# Output of a DFT surrogate for possibly hypothetical materials (not calculations)

We ran ML-r²SCAN on amorphous Ta57Ti24Si19 oxide (remark: a learned potential made the glass) and found that its static dielectric constant is 16.

When (B$_2$O$_3$)$_{0.71}$(Y$_2$O$_3$)$_{0.29}$ glass is calculated with ML-r²SCAN (remark: a learned potential made the glass), the static dielectric constant is 8.